Values estimated by a neural network for real and hypothetical materials (not simulated directly).

ML-DFT (r2SCAN) run on orthorhombic Sc₂TeS₂ (No. 71), neutral Sc monovacancy, Sc-rich conditions finished: formation enthalpy = 7.20 eV